Predictions of a model fitted to DFT for possibly hypothetical materials (not calculations).

junction between Hg0.4375Mg0.5625S0.5Se0.5 and Al0.3125Ga0.6875As0.6875Sb0.3125, pseudomorphic on GaSb(001) by ML-HSE06 + SOC (remark: this method failed a lab check) → conduction band offset ΔEc (positive if lower in Hg0.4375Mg0.5625S0.5Se0.5) 0.35 eV
junction between CdO and AlxGa1−xN (x = 0.9375), pseudomorphic on Cd0.25Zn0.75O(0001) by ML-HSE06 + SOC (remark: this method failed a lab check) → conduction band offset ΔEc (positive if lower in CdO) 1.72 eV
junction between Al0.6875Ga0.3125As0.3125P0.6875 and InxGa1−xP (x = 0.4375), pseudomorphic on GaAs0.375P0.625(001) by ML-HSE06 + SOC (remark: this method failed a lab check) → conduction band offset ΔEc (positive if lower in Al0.6875Ga0.3125As0.3125P0.6875) 0.27 eV
ZnTe/Zn0.0625Mg0.9375Se on ZnTe(001) by ML-HSE06 + SOC (remark: this method failed a lab check) → conduction band offset ΔEc (positive if lower in ZnTe) -0.35 eV
In0.125Al0.6875Ga0.1875P0.625Sb0.375/Al0.5625Ga0.4375As on GaP(110) by ML-HSE06 + SOC (remark: this method failed a lab check) → conduction band offset ΔEc (positive if lower in In0.125Al0.6875Ga0.1875P0.625Sb0.375) 0.38 eV
junction between ZnxMg1−xSe (x = 0.375) and AlP, pseudomorphic on GaAs(001) by ML-HSE06 + SOC (remark: this method failed a lab check) → conduction band offset ΔEc (positive if lower in Zn0.375Mg0.625Se) -0.44 eV
junction between InxGa1−xAs (x = 0.375) and InxAl1−xAs (x = 0.875), pseudomorphic on InAs(001) by ML-HSE06 + SOC (remark: this method failed a lab check) → conduction band offset ΔEc (positive if lower in In0.375Ga0.625As) 0.09 eV
junction between In0.9375Al0.0625As0.8125Sb0.1875 and In0.0625Al0.9375As0.375Sb0.625, pseudomorphic on In0.125Al0.875Sb(001) by ML-HSE06 + SOC (remark: this method failed a lab check) → conduction band offset ΔEc (positive if lower in In0.9375Al0.0625As0.8125Sb0.1875) 1.07 eV
junction between In0.6875Al0.3125As0.875Sb0.125 and CdxMg1−xS (x = 0.125), pseudomorphic on InP(110) by ML-HSE06 + SOC (remark: this method failed a lab check) → conduction band offset ΔEc (positive if lower in In0.6875Al0.3125As0.875Sb0.125) 0.47 eV
junction between AlxGa1−xSb (x = 0.125) and InxAl1−xAs (x = 0.3125), pseudomorphic on GaAs(001) by ML-HSE06 + SOC (remark: this method failed a lab check) → conduction band offset ΔEc (positive if lower in Al0.125Ga0.875Sb) 0.06 eV
junction between InxGa1−xAs (x = 0.25) and AlP, pseudomorphic on InP(001) by ML-HSE06 + SOC (remark: this method failed a lab check) → conduction band offset ΔEc (positive if lower in In0.25Ga0.75As) 0.19 eV
GaSb/InSb on InAs(001) by ML-HSE06 + SOC (remark: this method failed a lab check) → conduction band offset ΔEc (positive if lower in GaSb) -0.17 eV